Surrogate-model predictions for possibly hypothetical materials (not first-principles results)

Within ML-r2SCAN, amorphous Zn–Si–Te (10 at.% Zn, 27 at.% Si and 63 at.% Te) (remark: a learned potential made the glass) is found to have a static relative permittivity ε_r of 11.6.
The (001) facet of SiGeWO₇ in P1̄ was studied in ML-r2SCAN, where its surface energy γ equals 0.50 J/m2.
amorphous Al87Hf13 oxide was studied in ML-r2SCAN (remark: a learned potential made the glass), where its static relative permittivity ε_r equals 9.9.
the gallium tin tantalum oxide GaSnTaO₆ in Pnc2 was studied in ML-r2SCAN, where its ε(0) equals 20.2.
calcium magnesium nitride (0001) (P3̄m1) deposited on barium oxide (100) (Fm3̄m) was studied in ML-r2SCAN+rVV10 (remark: this method failed a lab check), where its ideal work of separation equals 0.76 J/m2.
Within ML-r2SCAN+rVV10 with HSE06 band edges, a molybdenum disilicide (110) contact to 1L-MoSi₂N₄ (remark: this method failed a lab check) is found to have an electron Schottky barrier of 0.24 eV.
Within ML-r2SCAN+rVV10, the (011) facet of BaSbS₃ in P2₁/c is found to have a surface energy γ of 0.37 J/m2.
Within ML-r2SCAN, Fr2Ba6SiAs2P6 in C2 is found to have a high-frequency dielectric constant of 7.22.
amorphous Si₀.₅P₀.₂₂B₀.₂Ge₀.₀₈Ox was studied in ML-r2SCAN+rVV10 (remark: a learned potential made the glass), where its Young's modulus of elasticity equals 52.2 GPa.
Within ML-r2SCAN+rVV10, Be2In2TeAs2Se in P3m1 (remark: without LO-TO splitting) is found to have a highest Γ-point phonon frequency of 505 cm⁻¹.
Within ML-HSE06 with spin–orbit coupling, the junction between Ga₀.₈₇₅Al₀.₁₂₅As and Al₀.₁₂₅Ga₀.₈₇₅As₀.₈₁₂₅Sb₀.₁₈₇₅, (110) orientation, at the in-plane lattice constant of InP (remark: this method failed a lab check) is found to have an E_c(Al₀.₁₂₅Ga₀.₈₇₅As₀.₈₁₂₅Sb₀.₁₈₇₅) - E_c(Al₀.₁₂₅Ga₀.₈₇₅As) of 0.11 eV.
platinum(100) (Fm3̄m) deposited on dimolybdenum carbide (010) (Pbcn), coincidence cell 2 was studied in ML-r2SCAN+rVV10 (remark: this method failed a lab check), where its ideal work of separation equals 5.19 J/m2.
Within ML-r2SCAN, Pd/Th site exchange in palladium thorium telluride Pd₂ThTe₃ in C2/m (charge: 0) is found to have an E_f (close antisite pair) of 2.39 eV.
Within ML-r2SCAN+rVV10, amorphous silicon-boron-nitrogen (7 at.% Si, 79 at.% B and 14 at.% N, density 2.698 g/cm³) (remark: a learned potential made the glass) is found to have a Young's modulus of elasticity of 373 GPa.
The (101̄) facet of CaYGaTiO₆ in C2/m was studied in ML-r2SCAN, where its ionization energy equals 6.44 eV.
Within ML-r2SCAN+rVV10 with HSE06 band edges, Cmcm TaB(010) on Pm-3m RbCaF3(100) (remark: this method failed a lab check) is found to have an electron Schottky barrier of 1.52 eV.
The (011) facet of mercury gadolinium iodide HgGdI₄ in P1̄ was studied in ML-r2SCAN+rVV10, where its surface energy γ equals 0.17 J/m2.
intermetallic SrMgIn₂Ti₂ in P3̄m1 was studied in ML-r2SCAN, where its estimated bandgap equals 0.00 eV.
Ag2HgTiS4 in I-4 was studied in ML-r2SCAN, where its high-frequency dielectric constant equals 8.1.
a nickel disilicide (111) contact to 1L-SnO was studied in ML-r2SCAN+rVV10, where its rigid work of separation equals 0.86 J/m2.
Within ML-r2SCAN, the (10-12) surface of Ca5Ta4O15 in P-3c1 is found to have an ionization energy of 6.00 eV.
the strontium copper oxide SrCu₂O₂ in I4₁/amd was studied in ML-r2SCAN, where its orientation-averaged linear expansion coefficient α(300 K) equals 12.3 ppm/K.
the amorphous Pr₀.₉Ta₀.₁O₀.₉₇N₀.₄₂/gallium nitride interface was studied in ML-r2SCAN with hybrid band edges (remark: a learned potential made the glass; this method failed a lab check; 4f levels left out), where its conduction band discontinuity (Pr₀.₉Ta₀.₁O₀.₉₇N₀.₄₂ minus GaN) equals 0.78 eV.
the amorphous Lu₀.₆La₀.₄O₁.₅/gallium nitride interface was studied in ML-r2SCAN with hybrid band edges (remark: a learned potential made the glass; this method failed a lab check), where its conduction band discontinuity (Lu₀.₆La₀.₄O₁.₅ minus GaN) equals 1.56 eV.